La3MgGa12 intermetallic [P4/mmm, #123]
functional: ML-DFT (r2SCAN)
reflectance at 650 nm: 75.6 %

P2H6ClCuN7 [P21/c, #14]
functional: ML-r2SCAN+rVV10
E(next same-spin CB) − E(lowest CB): 0.00 eV

Ca2Sb5Pt2Au2 [C2/m, #12]
functional: ML-r2SCAN+rVV10
elastic constant C12: 59 GPa

Li9Sn2Mo3O11F13 [P-1]
functional: ML-hybrid DFT (HSE06)
refr. index: 1.655

Rb3Ag2CoF9 (rubidium silver cobalt fluoride) [C2/m, #12]
functional: ML-r2SCAN+U
elastic constant C12: 39 GPa

NaSc3S5 (sodium scandium sulfide) [P21/c, #14]
functional: ML-r2SCAN+rVV10 shifted to the HSE06 gap
direct absorption coefficient at 589 nm: 0.0 per μm

C4H6N4 [C2/c, #15]
functional: ML-r2SCAN+rVV10 shifted to the HSE06 gap
direct absorption coefficient at 589 nm: 0.0 per μm

Na2Sr3Si3O10 [C2/c, #15]
functional: ML-DFT (r2SCAN)
Fröhlich α (electrons): 2.99

La2GeBi4 [P-4m2, #115]
functional: ML-r2SCAN+rVV10
imaginary relative permittivity (2nk) at 633 nm: 13.4

CoRh2C6Se12S6 [P1, #1]
functional: ML-r2SCAN+rVV10
imaginary part of the interband dielectric function at 1.25 eV: 3.02

Si4H12F10N2Th2 [P21/c, #14]
functional: ML-DFT (r2SCAN)
non-SOC r2SCAN band gap: 5.11 eV

CrSnRu3O10 (chromium tin ruthenium oxide) [Cmmm, #65]
functional: ML-DFT (r2SCAN)
largest atomic magnetic moment: 2.13 μB